ML estimates for materials that may not exist (not simulated directly)

Q: What does ML-r²SCAN and r²SCAN+rVV10 give for monoclinic Si13As9 (C2/m, no. 12)?
A: The optical dielectric constant is 9.3.

Q: What does ML-r²SCAN and r²SCAN+rVV10 give for rhombohedral Ca2Ge3S8 (R-3m, no. 166)?
A: The optical dielectric constant is 6.49.

Q: What does ML-r2SCAN give for KHoSe2 (R-3m)?
A: The ε∞ (r2SCAN) is 5.03.

Q: What does ML-r2SCAN give for rhombohedral NaHf2P3O12 (R-3c, no. 167)?
A: The optical dielectric constant is 2.74.

Q: What does ML-HSE06 give for MgMnRhAuO4 (P2/m)?
A: The optical dielectric constant is 7.00.

Task: estimate the ML-r2SCAN result for cubic YN (Fm-3m, no. 225).
Answer: optical dielectric constant 9.5

Task: estimate the ML-r2SCAN result for monoclinic NiSi3P4 (Cm, no. 8).
Answer: optical dielectric constant 15.4

Task: estimate the ML-r²SCAN+U and r²SCAN+U+rVV10 result for trigonal Mo3RbBr3Cl4 (P-31c, no. 163).
Answer: optical dielectric constant 3.78

Q: What does ML-HSE06 give for orthorhombic Bi8Ti7HfS8O20 (Fdd2, no. 43)?
A: The optical dielectric constant is 7.42.

Task: estimate the ML-HSE06 result for orthorhombic ScBiO4 (Cmmm, no. 65).
Answer: optical dielectric constant 4.70

Task: estimate the ML-HSE06 result for monoclinic VNaO2 (C2/m, no. 12).
Answer: optical dielectric constant 4.02

Task: estimate the ML-HSE06, on the structure from r²SCAN result for orthorhombic BiCd2O6P (Cmc21, no. 36).
Answer: HSE06 electronic dielectric constant 3.70

Q: What does ML-r2SCAN give for TeSe2O6 (Pa-3)?
A: The ε∞ (r2SCAN) is 4.29.

Q: What does ML-r²SCANh give for tetragonal CdPbSe2 (I-42d, no. 122)?
A: The optical dielectric constant is 7.60.

Task: estimate the ML-HSE06 result for monoclinic TaNaF6 (Pc, no. 7).
Answer: optical dielectric constant 2.00

Q: What does ML-HSE06, on the structure from HSEsol give for monoclinic Au3LuO6 (C2/c, no. 15)?
A: The HSE06 electronic dielectric constant is 5.66.

Q: What does ML-r2SCAN give for HoSbO4 (I41/a)?
A: The optical dielectric constant is 4.03.

Q: What does ML-HSE06 give for rhombohedral NaCSeO3F3 (R-3, no. 148)?
A: The optical dielectric constant is 2.21.

Q: What does ML-r²SCAN and r²SCAN+rVV10 give for triclinic SnCdMgGeAs4 (P-1, no. 2)?
A: The optical dielectric constant is 11.7.

Task: estimate the ML-r²SCAN and r²SCAN+rVV10 result for monoclinic YLaBa3S6 (P2/m, no. 10).
Answer: optical dielectric constant 5.00

Q: What does ML-r²SCAN+U and HSE06 give for tetragonal PdPb2Ag4F12 (I41/amd, no. 141)?
A: The optical dielectric constant is 3.15.

Q: What does ML-r2SCAN give for monoclinic WZnLa2N4 (P21/c, no. 14)?
A: The optical dielectric constant is 10.2.

Task: estimate the ML-r2SCAN result for tetragonal In2MgAg2S5 (I-42d, no. 122).
Answer: ε∞ (r2SCAN) 5.78

Q: What does ML-r2SCAN give for tetragonal BaK2Sb2O7 (I4/mmm, no. 139)?
A: The optical dielectric constant is 3.61.